Neural-network predictions

- WP2 on ZnO(0001): ML-DFT-r2SCAN interface energy 1.3 J/m²
- Ti₃SiC₂ deposited on Ge (111): ML-DFT-r2SCAN interface energy -0.7 J/m²
- CaSi deposited on GaSb (001): ML-DFT-r2SCAN interface energy -0.3 J/m²
- Hf2Si on H-terminated diamond(111): ML-DFT-r2SCAN interface energy 1.1 J/m²
- WP₂ deposited on Ge (001): ML-DFT-r2SCAN interface energy 1.5 J/m²
- EuSi2 on BP(110): ML-DFT-r2SCAN interface energy 1.0 J/m²
- V₃Pt deposited on Ge (110): ML-DFT-r2SCAN interface energy 0.9 J/m²
- LaS on InGaP2(110): ML-DFT-r2SCAN interface energy 0.4 J/m²
- VH₂ deposited on In₂AsP (110): ML-DFT-r2SCAN interface energy 1.1 J/m²
- Sc3RuC4 on AlP(001): ML-DFT-r2SCAN interface energy 0.0 J/m²
- V₃Ir deposited on c-BN (110): ML-DFT-r2SCAN interface energy 3.9 J/m²
- CaSi on Ga2AsP(110): ML-DFT-r2SCAN interface energy -0.4 J/m²
- YAu on GaN(000-1): ML-DFT-r2SCAN interface energy 0.7 J/m²
- NbCrN deposited on Ge (001): ML-DFT-r2SCAN interface energy 0.6 J/m²
- SnP₃ deposited on BP (110): ML-DFT-r2SCAN interface energy 1.5 J/m²
- GdB6 on Ge(001): ML-DFT-r2SCAN interface energy 1.0 J/m²
- Zr₂Si deposited on Cd₂SeTe (001): ML-DFT-r2SCAN interface energy 0.0 J/m²
- RuB₂ deposited on ZnO (0001): ML-DFT-r2SCAN interface energy 0.6 J/m²
- TiRh₃ deposited on AlGaAs₂ (001): ML-DFT-r2SCAN interface energy 0.3 J/m²
- TiNi deposited on InAlP₂ (110): ML-DFT-r2SCAN interface energy -0.1 J/m²
- ScCu deposited on Ge (001): ML-DFT-r2SCAN interface energy -1.0 J/m²
- La2Sb on diamond(111): ML-DFT-r2SCAN interface energy 2.9 J/m²
- Zr₅Ge₃ deposited on AlAs (110): ML-DFT-r2SCAN interface energy 0.6 J/m²
- Pd₃P deposited on GaP (110): ML-DFT-r2SCAN interface energy 0.7 J/m²
- Nb₃Au₂ deposited on ZnO (000-1): ML-DFT-r2SCAN interface energy -0.8 J/m²
- Hf2Si on N-terminated diamond(001): ML-DFT-r2SCAN interface energy 2.0 J/m²
- Zr₃In deposited on ZnTe (110): ML-DFT-r2SCAN interface energy 0.2 J/m²
- Nb3Pb on Ge(110): ML-DFT-r2SCAN interface energy 0.4 J/m²
- Zn deposited on AlSb (001): ML-DFT-r2SCAN interface energy 0.6 J/m²
- Ca₅Ge₃ deposited on GaAs (110): ML-DFT-r2SCAN interface energy -0.4 J/m²
- Ta₅Sb₄ deposited on AlN (0001): ML-DFT-r2SCAN interface energy 2.2 J/m²
- Mg₂Y deposited on ZnS (001): ML-DFT-r2SCAN interface energy -1.8 J/m²